Estimated by a model fitted to DFT

Formula & Functional & Remark & Result \\
\hline
Ag(111) on K-ended KMgF3(001) (cubic perovskite structure) & ML-estimated r2SCAN+rVV10 & this method failed a lab check: a work of adhesion's change between two substrates & ideal work of separation (W$_{sep}$) 0.3 J/m² \\
RuSi (100) on a PbSe (100) substrate & ML-estimated r2SCAN+rVV10 & - & separation work 1.3 J/m² \\